Estimated by a model fitted to DFT

Q: What does ML-estimated r2SCAN+rVV10 give for MnGa(001) [P4/mmm] on Zn₂SnO₄(001) [Imma] [spinel (100)] (remark: this method failed a lab check: work of separation)?
A: The work of separation is 2.29 J/m².

Task: estimate the ML-estimated r2SCAN+rVV10 result for LuRh₂(100) [Fd3̄m] on Ta₃I₇(001) [Cmce] (remark: this method failed a lab check: work of separation).
Answer: work of separation 0.94 J/m²

Task: estimate the ML-estimated r2SCAN+rVV10 result for Fe₃Al₂Si₄(010) [Cmcm] on AgInS₂(101) [I4̄2d] (remark: this method failed a lab check: work of separation).
Answer: work of separation 1.86 J/m²

Task: estimate the ML-estimated r2SCAN+rVV10 result for I-42m Ag2BaGeS4(001) on R-3m AgInO2(01-12).
Answer: work of separation 0.79 J/m²

Q: What does ML-estimated r2SCAN+rVV10 give for RbIO₃(112̄0) [R3m] on PdS(101) [P4₂/m]?
A: The work of separation is 0.83 J/m².

Task: estimate the ML-estimated r2SCAN+rVV10 result for Fm-3m Th(100) on Pnma HfSi(110).
Answer: work of separation 2.52 J/m²

Task: estimate the ML-estimated r2SCAN+rVV10 result for Co₂MnSi(111) [Fm3̄m] on Pd₃Te₂(110) [Cmcm].
Answer: work of separation 3.14 J/m²

Task: estimate the ML-estimated r2SCAN+rVV10 result for Zr₂Ni(101) [I4/mcm] on Tb(101̄1) [P6₃/mmc].
Answer: work of separation 2.7 J/m²

Q: What does ML-estimated r2SCAN+rVV10 give for GaAs(100) [F4̄3m] on Pb₂ZrTiO₆(110) [I4mm] [perovskite (100)]?
A: The work of separation is 1.27 J/m².

Task: estimate the ML-estimated r2SCAN+rVV10 result for ScGe(001) [Cmcm] on ZrSi₂(010) [Cmcm].
Answer: work of separation 2.75 J/m²

Task: estimate the ML-estimated r2SCAN+rVV10 result for Co₂MnSi(111) [Fm3̄m] on PrSF(001) [P4/nmm] (remark: this method failed a lab check: work of separation).
Answer: work of separation 1.95 J/m²

Q: What does ML-estimated r2SCAN+rVV10 give for LaOF(100) [P4/nmm] on K₂S₃(100) [Cmc2₁]?
A: The work of separation is 0.45 J/m².

Q: What does ML-estimated r2SCAN+rVV10 give for Im-3m V(110) on P63/mmc VP(10-10)?
A: The work of separation is 4.35 J/m².

Task: estimate the ML-estimated r2SCAN+rVV10 result for P63/mmc Ti3AlC2(0001) on Fm-3m NiSi2(110).
Answer: work of separation 4.22 J/m²

Q: What does ML-estimated r2SCAN+rVV10 give for IrSi(101) [Pnma] on PbSe(110) [Fm3̄m] (remark: this method failed a lab check: work of separation)?
A: The work of separation is 1.07 J/m².

Q: What does ML-estimated r2SCAN+rVV10 give for Hf(0001) bonded to SnO₂(100) (rutile type) (remark: this method failed a lab check: a work of adhesion's change between two substrates)?
A: The work of separation is 5.6 J/m².

Q: What does ML-estimated r2SCAN+rVV10 give for Al₂O₃(011̄2) [R3̄c] on KAlF₄(001) [P4/mbm]?
A: The work of separation is 0.46 J/m².

Q: What does ML-estimated r2SCAN+rVV10 give for ScNi₂(111) [Fd3̄m] on GaAs(111)B [F4̄3m] (remark: this method failed a lab check: work of separation)?
A: The work of separation is 2.75 J/m².

Task: estimate the ML-estimated r2SCAN+rVV10 result for ScPt₃(100) [Pm3̄m] on ZnGeP₂(100) [I4̄2d] (remark: this method failed a lab check: work of separation).
Answer: work of separation 2.95 J/m²

Task: estimate the ML-estimated r2SCAN+rVV10 result for La(100) [Fm3̄m] on SiTe₂(011̄1) [P3̄m1].
Answer: work of separation 2.84 J/m²

Q: What does ML-estimated r2SCAN+rVV10 give for Cu(100) [Fm3̄m] on V₃B₄(001) [Immm]?
A: The work of separation is 3.57 J/m².

Task: estimate the ML-estimated r2SCAN+rVV10 result for Fddd TiSi2(111) on I41/amd CaCrO4(101) (remark: this method failed a lab check: work of separation).
Answer: work of separation 0.84 J/m²

Q: What does ML-estimated r2SCAN+rVV10 give for ZnS(101̄0) [P6₃mc] on Dy₂O₂Te(101) [I4/mmm]?
A: The work of separation is 0.92 J/m².

Task: estimate the ML-estimated r2SCAN+rVV10 result for P-6m2 MoC(10-10) on P213 PtAl(110).
Answer: work of separation 3.09 J/m²